Estimated by a model fitted to DFT

compound, symmetry, system, method, remark, result
β-Si3N4, -, Al on Si's site next to Sn on Si's site, surrogate HSE06, -, Fermi-level-dependent binding energy at the valence band's top 0 eV
InGaZnO4, P2/m, "Mg_In-H_i complex, an ordered alloy", ML-predicted HSE06, -, pair binding energy at total charge +1 0.26 eV
rutile SnO2, P42/mnm, complex of As at an O site and N at an O site, estimated HSE06, shallow levels aren't counted, transition level above valence band (0/-1) 2.83 eV
hafnon (HfSiO4), -, extra Mn atom between lattice sites as a nearest neighbour of a vacancy on the O sublattice, surrogate HSE06, -, defect-pair binding energy for v_O(-2) + Mn_i(-1) → v_O–Mn_i(-3) 1.87 eV
TiO2, I41/amd, "Pd interstitial carrying total charge +3, anatase", ML-predicted r2SCAN, -, rate-limiting migration barrier 1.21 eV
orthorhombic Si2N2O, -, Ge on the Si sublattice adjacent to the Cl-on-N substitution, ML-estimated HSE06, shallow levels aren't counted, ε(0/-2) above the valence band maximum 5.37 eV
bromellite (BeO), -, Cd_Be-Se_O pair, ML-estimated HSE06, shallow levels aren't counted, transition level above valence band (+1/0) 2.17 eV
monoclinic HfO2, P21/c, 1NN complex of the Hf monovacancy with one Cu atom in an interstitial position, ML-HSE06, shallow levels aren't counted, +2/+1 thermodynamic level (from VBM) 0.94 eV